# Neural-network predictions for known or invented materials

ML-r²SCAN gives Mg₄Si₅Ag₂As (P4/mmm) an ε_2 at 1.5 eV excluding the intraband (Drude) term of 17.5. ML-r²SCAN+rVV10 predicts that In₄BiTe₆Pd₄Pt₂ (Cmmm) has an ε_2 at 1.5 eV excluding the intraband (Drude) term of 24.7.